Estimated by a model fitted to DFT

ML-predicted HSE06 hybrid DFT gives the O self-interstitial adjacent to a W atom occupying a Hf lattice site in ferroelectric orthorhombic hafnium(IV) oxide a binding energy of the complex for (W_Hf–O_i)⁻² formed from W_Hf⁰ + O_i⁻² (positive if bound) of 0.17 eV.
estimated HSE06 hybrid DFT predicts that a Zn atom occupying a Si lattice site adjacent to a F atom occupying a Si lattice site in 4H-carborundum in P63mc, #186 has a binding energy of the complex for (F_Si–Zn_Si)⁻¹ formed from F_Si⁺¹ + Zn_Si⁻² (positive if bound) of 1.64 eV.